Approximate values: calculated results with some random noise added.

For a system consisting of V_W-mediated Zn_W diffusion in W, the approximate DFT-r2SCAN solute–vacancy binding energy Eb (Eb > 0 for attraction) is 0.21 eV.
With exchange and correlation described by approximate DFT-r2SCAN, the ideal work of separation with unrelaxed surfaces for largely disordered AgAl on a-Al2O3, interfacial oxygen 7 nm⁻² (remark: a learned potential made the glass) is about 4.07 J/m².
The approximate DFT-HSE06 functional places the metastable transition level ε(2+/+) measured down from the CBM for a Sb atom occupying a Ge lattice site neighboring a missing O atom in tetragonal GeO2 at about 2.24 eV.
For a tetragonal PbTiO3(100)/PtF4(100) stack, the approximate r²SCAN+rVV10 with HSE06 band edges ΔEv (PbTiO3 relative to PtF4) is about 0.9 eV.
With approximate r²SCAN with hybrid band edges, the ΔEv (SiGe3 relative to Zn0.6Sc0.4O1.2) for an a-Zn0.6Sc0.4O1.2/SiGe3 gate stack (remark: a learned potential made the glass; this method failed its lab check) is about 2.31 eV.
Our approximate HSE06 + spin-orbit coupling estimate of the ΔE_seg (bulk reference) for the P-for-Si substitution at plane 1, site 1 (4-fold coordinated by Si) in a-Zr0.50Si0.50-on-Si contact sample 3 is about -0.60 eV.
Within the approximate DFT-HSE06 approximation, the transition level ε(2+/+) measured down from the CBM for a F atom occupying an O lattice site neighboring a Li atom occupying a Ga lattice site in monoclinic Ga2O3 takes the value 3.89 eV.
